About these data: all values are estimated by a machine-learned model of the named method and are neither calculated nor measured. Some random noise has been added.

Our ML-r2SCAN estimate of the relaxed separation energy per unit area for LiF(001) (rock salt structure) covered first with 8.9e14 S atoms per square centimetre and then with CuAu(101) (remark: not checked against measurements) is 0.01 J/m².
Turning to one Na atom in an interstitial position at the ScNi2Ga/Si(111) interface (remark: an idealized interface), the ML-r2SCAN interface segregation energy (lowest-energy interface site minus semiconductor bulk site) amounts to about -1.2 eV.
[ML-HSE06] The pair dissociation energy (energy needed to split the neutral pair into isolated neutral defects) for N at a site normally held by S as a nearest neighbour of an extra Sc atom between lattice sites in zinc-blende ZnS is 4.62 eV.
We report the ML-HSE06 neutral complex binding energy for the nearest-neighbour configuration of the O vacancy and Ga substituting for Si in zircon, ZrSiO4 as 4.1 eV.
Note that the ML-HSE06 binding energy (separated minus paired, all defects neutral) for the 1NN complex of a single W interstitial with interstitial Mn in SiGe, ordered as zinc blende (the real alloy is random) is 0.5 eV.
In the case of the P_Si substitutional defect with substitutional vanadium on the Si site as its nearest neighbour in SiGe, the binding energy (cost of moving the two defects far apart, all species neutral) from ML-HSE06 is 0.8 eV.
The ML-HSE06 neutral-state binding energy for the nearest-neighbour configuration of a vacancy left by a missing O atom and Li substituting for Al in θ-Al2O3 is 6.5 eV.
